{"compound": "cubic Ni (110) on top of cubic Mo (110), lattice match 3", "method": "ML-r2SCAN+rVV10", "remark": "this method failed a lab check", "work of interfacial separation [J/m2]": 4.90}